Machine-learning estimates, not calculations

| compound | functional | remark | result |
|---|---|---|---|
| rhombohedral RbErO2 (10-14) covered by orthorhombic HfSi (110) | ML-r2SCAN+rVV10 | this method failed a lab check: work of separation | ideal work of separation (W_sep) 1.19 J m⁻² |
| CuPd (110) on InTaO4 (010) | ML-r2SCAN+rVV10 | this method failed a lab check: a work of adhesion's change between two substrates | separation work 1.51 J m⁻² |
| cubic SnTe (100) covered by orthorhombic V3B4 (001) | ML-r2SCAN+rVV10 | this method failed a lab check: work of separation | ideal work of separation (W_sep) 2.45 J m⁻² |
| Ce (111) on Sr2TiO4 (001) | ML-r2SCAN+rVV10 | this method failed a lab check: a work of adhesion's change between two substrates | separation work 1.69 J m⁻² |
| Pb (111) on diamond-structured C (110) | ML-r2SCAN+rVV10 | this method failed its lab check | separation work 2.14 J m⁻² |
| cubic TaN (100) covered by cubic TiW (100) [bcc (100)] | ML-r2SCAN+rVV10 | - | ideal work of separation (W_sep) 5.44 J m⁻² |
| rhombohedral LiCoO2 (10-14) covered by tetragonal Cu2ZnSnSe4 (100) | ML-r2SCAN+rVV10 | - | ideal work of separation (W_sep) 0.35 J m⁻² |
| Fm-3m Ni(100) on I41/a ZrGeO4(001) | ML-r2SCAN+rVV10 | this method failed a lab check: work of separation | ideal work of separation (W_sep) 1.62 J m⁻² |